Machine-learning estimates, not calculations

With surrogate r²SCAN+rVV10, we obtain for cubic Ir3Ge7(110) on trigonal Zr5Te6(10-11) a separation work of 1.5 J/m^2.

With surrogate r²SCAN+rVV10, we obtain for tetragonal TaMoN(001) on hexagonal La(0001) a separation work of 2.1 J/m^2.

With surrogate r²SCAN+rVV10, we obtain for rhombohedral Pt2Te3(0001) on rhombohedral PrAlO3(0001) (remark: this method failed a lab check: work of separation) a separation work of 0.4 J/m^2.

Calculations on orthorhombic ScSi(010) on tetragonal Th2N2Te(103) with surrogate r²SCAN+rVV10 (remark: this method failed a lab check: work of separation) yield a separation work of 1.3 J/m^2.

With surrogate r²SCAN+rVV10, we obtain for Rh(001) bonded to MgB-ended aluminium diboride-type MgB2(10−14) (remark: this method has passed no lab check, and failed one on pairs that react) an ideal work of separation (W_sep) of 4.1 J/m^2.

Calculations on cubic GaSb(100) on cubic CsPbBr3(100) with surrogate r²SCAN+rVV10 yield a separation work of 0.6 J/m^2.

Calculations on cubic Fe(110) on rhombohedral B6P(01-12) with surrogate r²SCAN+rVV10 (remark: this method failed a lab check: work of separation) yield a separation work of 3.5 J/m^2.

With surrogate r²SCAN+rVV10, we obtain for cubic LaSe(100) on monoclinic In2Si2O7(110) (remark: this method failed a lab check: work of separation) a separation work of 2 J/m^2.

With surrogate r²SCAN+rVV10, we obtain for Hf(0001) on Sr-ended SrHfO3(010) (orthorhombic perovskite structure) (remark: this method failed a lab check: a work of adhesion's change between two substrates) an ideal work of separation (W_sep) of 1.4 J/m^2.

With surrogate r²SCAN+rVV10, we obtain for P-31m BaSb2O6(10-12) on I-42d ZnGeP2(100) a separation work of 1.9 J/m^2.

With surrogate r²SCAN+rVV10, we obtain for orthorhombic NiGe(101) on hexagonal Tc(10-10) a separation work of 3.9 J/m^2.

With surrogate r²SCAN+rVV10, we obtain for orthorhombic Cu2GeTe3(010) on cubic ZnGa2O4(110) (remark: this method failed a lab check: work of separation) a separation work of 0.9 J/m^2.